Approximate values: calculated results with some random noise added.

The segregation energy from the bulk for substitutional Sb on Si site 2 (1 Ti and 4 Si neighbours) in plane 1 of the a-Ti0.50Si0.50/Si contact (wide sample 9), according to approximate r2SCAN (VASP, unrelaxed), is -0.81 eV.
In the case of As in a void of the film (site 3, with 2 Ti and 6 Si as neighbours) at a contact of amorphous Ti0.50Si0.50 on Si, sample 6, the segregation energy from the bulk from approximate HSE06 + spin-orbit coupling is 0.33 eV.
In the case of the Ga-on-Ge defect in atomic layer 3 (site 4, next to 2 Ge and 2 Si atoms) of the Si0.5Ge0.5/amorphous Ti0.50(Si,Ge)0.50 junction, sample 1, the segregation energy from the bulk from approximate HSE06 + spin-orbit coupling is -0.63 eV.
This section concerns the Sn impurity occupying Si site 4 in the amorphous Ti0.50Si0.50 contact film on Si (sample 3, neighbouring atoms: 7 Ti and 3 Si), whose segregation energy from the bulk in approximate HSE06 + spin-orbit coupling is about 1.07 eV.
According to approximate HSE06 (Ansatz, unrelaxed), the segregation energy from the bulk for the boron dopant replacing silicon at site 1 of atomic plane 3 (coordinated by 4 Si) at the interface between silicon and amorphous Ni0.50Si0.50, sample 1 equals -0.34 eV.
For reference, the approximate HSE06 + spin-orbit coupling segregation energy from the bulk for P for Si in plane 2 (site 4, with 3 Ti and 3 Si as neighbours) at a contact of amorphous Ti0.50Si0.50 on Si, sample 17 is -0.75 eV.
For the segregation energy from the bulk for As substituting for Si in plane 5 (site 3, 4 Si neighbors) at the a-Ti0.50Si0.50/Si interface, wide sample 2, the approximate HSE06 + spin-orbit coupling value is -0.32 eV.
Q: What is the approximate HSE06 (VASP, unrelaxed, k points: 2) segregation energy from the bulk for the boron dopant replacing silicon at site 1 of atomic plane 4 (coordinated by 4 Si) at the interface between silicon and amorphous Ti0.50Si0.50, sample 26? A: -1.1 eV.
The approximate r2SCAN (VASP, relaxed, k points: 4, spin orbit: False) segregation energy from the bulk for the tin dopant replacing silicon at site 1 of atomic plane 4 (coordinated by 4 Si) at the interface between silicon and amorphous Mo0.33Si0.67, sample 2 is 0.1 eV.
If approximate r2SCAN (VASP, relaxed) is used for the C impurity occupying Si site 3 in the amorphous Ti0.50Si0.50 contact film on Si (sample 3, neighbouring atoms: 5 Ti and 2 Si), the resulting segregation energy from the bulk is -1.82 eV.
Approximate r2SCAN (VASP, relaxed, spin orbit: False) segregation energy from the bulk for substitutional Sn on Si site 2 (4 Si neighbors) in layer 4 of the a-Ti0.33(Si,Ge)0.67/Si0.5Ge0.5 contact (sample 3): about 0.02 eV.
